Note: every value here is a machine-learned estimate of the named method's result; none was calculated or measured. Some random noise has been added.

ML-DFT-HSE06 | an Y–vacancy defect pair (Y_Ga–V_Ga) in zinc-blende GaAs | binding energy of the complex for neutral defects (> 0 is attractive) | about 0.67 eV
The short answer is that the ML-DFT-HSE06 binding energy (positive if they attract) (between neutral defects) for a pair made of a sulfur dopant on a nitrogen site and a hydrogen dopant on a nitrogen site in zincblende BN is 3.8 eV.
Note that the ML-DFT-HSE06 complex binding energy (positive = bound) for neutral pair from neutral constituents for a Bi–As defect pair (Bi_{Be}–As_{O}) in wurtzite BeO is about 4.8 eV.
The ML-DFT-HSE06 value of the binding energy (positive if they attract) (between neutral defects) for the Cr$_{\mathrm{Zr}}$–Ca$_{\mathrm{Zr}}$ pair in monoclinic ZrO$_{2}$ is about 1.4 eV.
This section concerns Zr substituting for W next to the Zn interstitial in 2H-WSe2 (P6_3/mmc), whose binding energy (positive means attraction) for neutral pair from neutral constituents in ML-DFT-HSE06 is 1.7 eV.
